# Neural-network predictions for real and hypothetical materials (not calculations)

When Pd3Cu in I4/mmm is calculated with ML-r2SCAN, the vibrational zero-point energy is 27 meV per atom.
We ran ML-r2SCAN on Ba4RhO6 in R-3c, rhombohedral and found that its vibrational zero-point energy is 44 meV per atom.
We ran ML-r²SCAN+rVV10 on TmBi2AsSe6 in R3m, rhombohedral and found that its vibrational zero-point energy is 21 meV per atom.
We ran ML-r2SCAN on In2O3F3 in R-3, rhombohedral and found that its vibrational zero-point energy is 57 meV per atom.
We ran ML-r2SCAN on Mo2FeAlSe4 in I-42m, tetragonal and found that its vibrational zero-point energy is 35 meV per atom.
When VSO4F3 in Cmcm is calculated with ML-r²SCAN+rVV10, the vibrational zero-point energy is 85 meV per atom.
When BiSi23 in Pm-3n, cubic is calculated with ML-r2SCAN, the vibrational zero-point energy is 56 meV per atom.
We ran ML-r2SCAN on BaLa2In2O7 in P42/mnm and found that its vibrational zero-point energy is 49 meV per atom.